# ML estimates for real and hypothetical materials (not first-principles results)

B in Al at 650 K by ML-r2SCAN meta-GGA => free energy of segregation to grain boundaries -0.80 eV
a-Zn0.33In0.25W0.24Ge0.18O1.785 by ML-r²SCAN+rVV10 (remark: a learned potential made the glass) => Young's modulus 71 GPa
SnF4(001) [I4/mmm] grown on NdRhO3(011) [Pnma] by ML-r²SCAN+rVV10 with HSE06 band edges (remark: 4f levels left out) => valence offset (film less substrate) -4.52 eV
triclinic ZnIn2Se2S2 (P1) by ML-DD-r²SCANH with spin-orbit coupling => predicted band gap 2.56 eV
tetragonal Ti6AlIr4Pt3 (I4/mmm) by ML-r2SCAN meta-GGA => shear modulus 89 GPa
InAsP (87.5% P)/InAlAs (25% In) interface, (001) orientation, at the in-plane lattice constant of GaAs by ML-HSE06 + spin-orbit coupling (remark: this method failed a lab check) => hole barrier from the first layer into the second 0.10 eV
trigonal CsYCdCl6 (P312) by ML-r²SCAN+rVV10 => bulk modulus 17.0 GPa
tetragonal NiInGe(100) slab (P4/mbm) by ML-r2SCAN meta-GGA => work function 4.42 eV
Mn2AlFe8B2Pt4 (P-43m), (100) surface by ML-r2SCAN meta-GGA => work function 4.40 eV
cubic Li2PtAs (F-43m) by ML-r2SCAN meta-GGA => resistivity at 300 K 45.3 μΩ cm
monoclinic CuPdTeO6 (C2/c) by ML-r2SCAN meta-GGA => mean electron mass 3.2 electron masses
1L InSe supported on Tl(0001) by ML-r²SCAN+rVV10 => unrelaxed work of separation 0.40 J/m²
monoclinic NaTc3Sb2(10-1) slab (C2/m) by ML-r2SCAN meta-GGA => work function 3.78 eV
orthorhombic LaSb2O6(IO3) (Pbcm) by ML-r2SCAN meta-GGA => mean electron mass 0.68 electron masses
amorphous SiO2/HfO2 stack with an oxide layer whose cations are 75% ytterbium and 25% actinium by ML-r2SCAN meta-GGA (remark: a learned potential made the glass; this method failed a lab check; the HfO2 is largely crystalline) => threshold shift -0.378 V
MnPt(101) [P4/mmm]/HoAuSn(110) [F-43m] stack by ML-r²SCAN+rVV10 with HSE06 band edges (remark: this method failed a lab check; 4f levels left out) => electron barrier 0.03 eV
triclinic Sr3Co2Mo2O12 (P1) by ML-r²SCAN+U => energy of formation -2.28 eV per atom
hexagonal Ca2YNbO6 (P63/m) by ML-r²SCAN+U (remark: without LO-TO splitting) => top optical phonon 799 cm⁻¹
B-terminated VB2(0001) (aluminium diboride structure) covered by Cd(0001) by ML-r²SCAN+rVV10 (remark: this method failed a lab check) => work of separation 1.68 J/m²
Sm4NSe3Cl3 (P63mc) by ML-r2SCAN meta-GGA => static permittivity 14.8
a-Zr0.58Hf0.42OxNy (N/(N+O) = 0.6) by ML-r2SCAN meta-GGA (remark: a learned potential made the glass) => static dielectric constant 28.6
BiSbTe3 (R3m), interstitial Li by an ML model of the study of a defect (r²SCAN+rVV10, against HSE06's band edges) (remark: further charges may be stable) => defect's formation energy in mid-gap, under the growth that favours it 0.53 eV
rhombohedral Ta13AlV3Ni7 (R-3m) by ML-r2SCAN meta-GGA => predicted band gap 0.00 eV
orthorhombic Zr3Fe4As2Si2 (Immm) by ML-r2SCAN meta-GGA => energy of formation -0.68 eV per atom
SiGe (62.5% Ge)/Si0.40625Ge0.53125Sn0.0625 interface, (110) orientation, at the in-plane lattice constant of Si0.875Ge0.125 by ML-HSE06 + spin-orbit coupling (remark: this method failed a lab check) => electron barrier from the first layer into the second -0.16 eV
trigonal RbGaSb (P-3m1) by ML-r²SCAN+rVV10 => predicted band gap 0.00 eV
Mo3Mn8Si8 (Cmcm) by ML-r2SCAN meta-GGA => predicted band gap 0.00 eV
tetragonal CdZnSe2 (P-4m2), substitutional vanadium on the Zn site by ML-r²SCAN+rVV10 with HSE06 band edges (remark: further charges may be stable) => transition level above valence band (+1/0) 1.35 eV
monoclinic Y5PdS5 (C2/m) by ML-r²SCAN+rVV10 => bulk modulus 80 GPa
pyrochlore In2Pt2O7 by ML-r²SCAN, quasi-harmonic to first order => mean linear thermal expansion at 300 K by r2SCAN 6.3 10⁻⁶/K
a-Si0.73K0.27OxNy (N/(N+O) = 0.19) by ML-r²SCAN+rVV10 (remark: a learned potential made the glass) => Young's modulus 59 GPa
La2CdBi4 (P-4m2) by ML-DFT (PBEsol) => resistivity at 300 K 33.4 μΩ cm